ML estimates for possibly hypothetical materials (not first-principles results):

[ML-DFT (r2SCAN)] amorphous Si61Ti33Y6 oxynitride with 6% N (remark: a learned potential made the glass): estimated energy gap including band tails = 2.74 eV
[ML-DFT (r2SCAN)] amorphous Si63Sc22Al8Ta7 oxynitride with 37% N (remark: a learned potential made the glass): estimated energy gap including band tails = 2.96 eV